According to ML-PBEsol, tetragonal Nd6Fe3Ni4Ge8 (P42/mnm, No. 136) has a shear modulus of 56 GPa.